Predictions of a model fitted to DFT for known or invented materials.

1. bilayer InSeI: ML-r²SCAN+rVV10 (remark: this method failed a lab check) work of separation W_sep 0.205 J/m²